However they are worded, all statements below give machine-learned estimates of the named method's results, not calculations or measurements. Some random noise has been added.

Property: defect-pair binding energy (all species neutral, positive for attraction); system: substitutional Br on the Ge site next to the Ga_Ge substitutional defect in Ge (Fd-3m); estimated HSE06 value: 1.30 eV.
The segregation energy (dopant energy at the best interface site minus that inside the semiconductor) for Zr at an interstitial site at the SiGe(110) face beneath a layer of ScIr2 (remark: an idealized interface), according to estimated r2SCAN, is -2.39 eV.
With exchange and correlation described by estimated HSE06, the neutral binding energy (referenced to the two isolated neutral defects, positive if pairing is favoured) for a single Li atom replacing Si next to Ru at a site normally held by Si in SiGe, ordered as zinc blende (the real alloy is random) is 0.47 eV.
Using estimated r2SCAN, we find that the best-site segregation energy for interstitial N at the interface of amorphous Dy2O3 on SiGe(001) (remark: an idealized interface; a learned potential made the glass) is -1.52 eV.
For a complex of P at a site normally held by F and substitutional B on the Ca site at nearest-neighbour separation in CaF2 (Fm-3m), we find the estimated HSE06 complex binding energy (sum of the two neutral formation energies minus that of the neutral pair) to be 6.2 eV.
Our estimated r2SCAN estimate of the bulk-to-interface transfer energy (dopant energy at the best interface site minus that in the semiconductor) for an extra Na atom between lattice sites where CaGe (CrB type) meets SiGe(001) (remark: an idealized interface) is about -0.8 eV.
For a single As atom replacing Si at the plane of contact between Er and Si(110) (remark: an idealized interface), the estimated r2SCAN segregation energy per atom (most stable interface position minus a position inside the semiconductor) is -1.16 eV.
The estimated HSE06 prediction for the binding energy (energy released when two neutral defects form a neutral pair) of the Nb_Ge substitutional defect directly beside Re on a host lattice site in Ge (Fd-3m) is 2.3 eV.
At the estimated HSE06 level, the pairwise binding energy for the Co_Ga substitutional defect and one Au atom in an interstitial position in adjacent positions in the GaN (P63mc) lattice (remark: all defects neutral) is about 2.45 eV.
Question: For the nearest-neighbour configuration of the Ru-on-Zn substitution and a single Ni interstitial in ZnO (P63mc), what is the association energy (energy released on pairing, with all species neutral) in estimated HSE06? Answer: 1.9 eV.
Evaluating the interfacial segregation energy (energy at the preferred interface site, taking the semiconductor interior as zero) for an extra H atom between lattice sites at the interface of Si(111) with an overlayer of Os (remark: an idealized interface) with estimated r2SCAN gives about -0.4 eV.
